These calculated values have been blurred a little, so none is exact.

The short answer is that the approximate HSE metastable transition level below conduction band (-2/-3) for F substituting for O adjacent to a missing Ti atom (FO–VTi) in rutile (titania) (remark: sensitive to the host's soft mode; F_O–v_Ti can rearrange into a lower defect) is about 3.53 eV.
For C substituting for Al adjacent to H at an interstitial site (C(Al)–Hᵢ) in sapphire (aluminum oxide), approximate HSE gives the metastable transition level below conduction band (+1/0) as about 6.32 eV.
The approximate HSE prediction for the metastable transition level below conduction band (0/-1) of Li on Ga's site next to S on O's site in β-Ga2O3 (C2/m) is about 1.56 eV.
According to approximate HSE, the metastable transition level below conduction band (+1/0) for N on Se's site next to a vacancy of Se in zinc-blende ZnSe (F-43m) equals 0.55 eV.
Evaluating the metastable transition level below conduction band (0/-1) for a missing Zn atom adjacent to a missing Zn atom (VZn–VZn) in cubic zinc sulphide (remark: v_Zn–v_Zn(0) can rearrange into a lower defect; v_Zn–v_Zn can rearrange into a lower defect) with approximate HSE gives 2.01 eV.
For the metastable transition level below conduction band (-1/-2) of N substituting for O adjacent to Cu at an interstitial site (N(O)–Cuᵢ) in monoclinic hafnia (P2₁/c, #14) (remark: the host may rearrange around N_O–Cu_i(-2)), approximate HSE yields about 1.25 eV.
The short answer is that the approximate HSE metastable transition level below conduction band (+1/0) for Sn substituting for Si adjacent to a missing O atom (SnSi–VO) in α-quartz silicon dioxide (P3₂21, #154) is 5.66 eV.
Evaluating the metastable transition level below conduction band (-1/-2) for As on Si's site next to Ga on Si's site in α-quartz SiO2 (P3221) with approximate HSE gives about 2.72 eV.
The predicted metastable transition level below conduction band (-5/-6) for C substituting for Al adjacent to Ca substituting for Al (CAl–CaAl) in corundum (aluminum oxide) (remark: C_Al–Ca_Al(-6) can rearrange into a lower defect; C_Al–Ca_Al(-6) has rearranged away from the named sites; the host may rearrange around C_Al–Ca_Al(-6); C_Al–Ca_Al(-6) may not be converged), using approximate HSE, is 1.28 eV.
System: C substituting for O adjacent to Ta substituting for Hf (CO–TaHf) in polar orthorhombic hafnia (Pca2₁, #29); functional: approximate HSE; metastable transition level below conduction band (-1/-2): about 0.66 eV.
Property: metastable transition level below conduction band (-1/-2); system: B substituting for Si adjacent to H at an interstitial site (B(Si)–Hᵢ) in low quartz (silicon dioxide) (remark: B_Si–H_i(-2) is lower with its parts further apart; the host may rearrange around B_Si–H_i(-2)); approximate HSE value: about 1.62 eV.
